## B8H6Ga2 [P21/c]
ML-r²SCAN with spin–orbit coupling results
r2SCAN+SOC band gap: 2.99 eV

## At₆RbSrY [#163]
ML-r²SCAN with spin–orbit coupling results
r2SCAN+SOC band gap: 2.63 eV

## C6H15Cl3N3Te3 [P-1]
ML-r²SCAN with spin–orbit coupling results
r2SCAN+SOC band gap: 1.81 eV

## BaLiS₂SeY [#63]
ML-r²SCAN with spin–orbit coupling results
r2SCAN+SOC band gap: 2.14 eV

## AlGa₇Li₂O₁₃ [#61]
ML-r²SCAN with spin–orbit coupling results
r2SCAN+SOC band gap: 3.56 eV

## C₇H₄BaFeO₅ [#14]
ML-r²SCAN with spin–orbit coupling results
r2SCAN+SOC band gap: 2.46 eV

## CaTi(AsO4)2 [P-3m1]
ML-r²SCAN with spin–orbit coupling results
r2SCAN+SOC band gap: 2.67 eV

## CdSnO3 [Pmmm]
ML-r²SCAN with spin–orbit coupling results
r2SCAN+SOC band gap: 1.43 eV

## C₂H₂AgClN₂S₂ [#19]
ML-r²SCAN with spin–orbit coupling results
r2SCAN+SOC band gap: 2.59 eV

## Cl₂CsF₆GaHgIn₂ [#55]
ML-r²SCAN with spin–orbit coupling results
r2SCAN+SOC band gap: 2.35 eV

## Al₂Br₂I₆Zn [#33]
ML-r²SCAN with spin–orbit coupling results
r2SCAN+SOC band gap: 3.38 eV

## RaSe₂ [#12]
ML-r²SCAN with spin–orbit coupling results
r2SCAN+SOC band gap: 1.00 eV